Values estimated by a neural network.

Q: What does ML-r2SCAN meta-GGA give for InTi3Pt2 in #99?
A: The ΔE_f is -0.71 eV/atom.

Q: What does ML-r2SCAN meta-GGA give for Cs2UO4 in #139?
A: The ΔE_f is -2.84 eV/atom.

Task: estimate the ML-r2SCAN meta-GGA result for NiAl6TiO12 in #146.
Answer: ΔE_f -3.09 eV/atom

Q: What does ML-r2SCAN meta-GGA give for SrAu in Cmcm?
A: The ΔE_f is -0.82 eV/atom.